Machine-learning estimates, not calculations

With estimated HSE06, we obtain for one Cr atom in an interstitial position paired with the F-on-O substitution at nearest-neighbour distance in monoclinic ZrO2 (remark: shallow levels aren't counted) a thermodynamic charge transition level (+2/+1) from the valence band of 3.67 eV.

Calculations on the V_In defect as a nearest neighbour of C substituting for In in bixbyite In2O3 (space group Ia-3) with ML-predicted HSE06 yield a binding energy (attraction positive) for C_In(+1) + v_In(+2) → C_In–v_In(+3) of 1.07 eV.

With ML-estimated HSE06, we obtain for the V_Ga defect immediately neighbouring the Li_i defect in wurtzite GaN a fixed-charge binding energy (q = -2) of 3.37 eV.

Calculations on the 1NN complex of the C interstitial with Ag occupying one Si site in silicon with ML-predicted HSE06 yield a neutral binding energy of 1.44 eV.

Calculations on a nearest-neighbor pair of Y substituting for Ga and Ga substituting for As in zinc-blende GaAs (space group F-43m) with estimated HSE06 (remark: shallow levels aren't counted) yield a E(-1/-2) − E_VBM of 0.9 eV.

With surrogate HSE06, we obtain for the nearest-neighbour pair of the Ga_Cu substitutional defect and Cd on the Cu sublattice in Cu2O (space group Pn-3m) a pair binding energy for a Fermi level at the valence band's top of -1.06 eV.

Calculations on a C atom occupying an Al site paired with a N interstitial in α-Al2O3 (space group R-3c) with ML-HSE06 (remark: shallow levels aren't counted) yield a +2/0 charge-state transition energy above the VBM of 2.45 eV.

With ML-HSE06, we obtain for the first-neighbour pair formed by a single C atom replacing Mg and a single O vacancy in MgO (space group Fm-3m) a fixed-charge binding energy for C_Mg(-3) + v_O(0) → C_Mg–v_O(-3) of 1.22 eV.

With surrogate HSE06, we obtain for the 1NN complex of one Mg atom in place of a host Cd atom with interstitial H in zinc-blende CdTe (space group F-43m) (remark: shallow levels aren't counted) a ε(+1/-1) above the valence band maximum of 1.36 eV.

With ML-estimated HSE06, we obtain for an interstitial C atom paired with Si substituting for Ge at nearest-neighbour distance in α-Ge an energy released by the reaction Si_Ge(0) + C_i(+1) → Si_Ge–C_i(+1) of 0.39 eV.

With ML-predicted r2SCAN, we obtain for interstitial molybdenum diffusion in SiC (space group F-43m) (3C, charge +4) a migration barrier of 3.06 eV.

With ML-estimated r2SCAN, we obtain for B(i) carrying total charge +1 in HfO2 (polar orthorhombic) a migration barrier of 1.17 eV.

Calculations on the nearest-neighbour pair of the As-on-N substitution and Hf on the Al sublattice in w-AlN with ML-predicted HSE06 yield a defect-pair binding energy for As_N(+1) + Hf_Al(+1) → As_N–Hf_Al(+2) of -0.45 eV.

With ML-r2SCAN, we obtain for Sn_i with charge 0 in ZrSiO4 (zircon-type) a migration barrier of 0.43 eV.

With ML-predicted HSE06, we obtain for the 1NN complex of Ca substituting for Ga with a single Sc atom replacing Zn in crystalline InGaZnO4, with Ga and Zn ordered in rows a binding energy (positive if they attract) (Fermi level at the conduction band's bottom) of 0.42 eV.

With ML-HSE06, we obtain for O at a site normally held by As paired with K occupying one B site at nearest-neighbour distance in zinc-blende BAs a complex binding energy, K_B(-1) + O_As(0) → K_B–O_As(-1) of 3.18 eV.

With surrogate HSE06, we obtain for the Be_i-H_i complex in cubic Y2O3 (space group Ia-3) a defect-pair binding energy for Be_i(+2) + H_i(+1) → Be_i–H_i(+3) of -0.48 eV.

With surrogate HSE06, we obtain for the As-on-Si substitution next to the P-on-O substitution in α-quartz SiO2 (remark: shallow levels aren't counted) a 0/-2 level relative to the VBM of 5.93 eV.

With estimated r2SCAN, we obtain for I migration by the interstitial mechanism in Ga2O3 (space group C2/m) (β-phase, charge -1) a kinetic barrier to long-range diffusion of 0.87 eV.

With ML-HSE06, we obtain for the Mg_C-Ni_i pair in C (space group Fd-3m) a binding energy of the neutral pair of 4.33 eV.

With ML-HSE06, we obtain for F on the O sublattice adjacent to a single Ta atom replacing Hf in hafnon, HfSiO4 a binding energy (positive if they attract) (F_O(-1) + Ta_Hf(-4) → F_O–Ta_Hf(-5)) of -0.25 eV.

Calculations on the Be_Ti-Fe_i pair in rutile TiO2 (space group P42/mnm) with surrogate HSE06 yield a binding energy (Fermi level at the host's own trapped hole's level) of 0.94 eV.

With estimated HSE06, we obtain for Si occupying one Mo site and one Se atom in place of a host S atom side by side in 2H-MoS2 (remark: shallow levels aren't counted) an energy of the 0/-1 transition above the valence band top of 0.32 eV.

Calculations on H at an interstitial site directly beside Ga at a site normally held by O in Hf0.5Zr0.5O2 in hafnia's polar orthorhombic form, with Hf and Zr in alternate (001) planes with ML-HSE06 yield a binding energy for E_F pinned at the host's own trapped hole's level of -0.41 eV.